{"compound": "cubic CaLaAuTe3", "space_group": "Fm-3m", "method": "ML-r2SCAN+rVV10", "hole mass [m_e]": 0.5}
{"compound": "C8H17NO8", "space_group": "Pbcn", "method": "ML-r2SCAN+rVV10", "hole mass [m_e]": 9}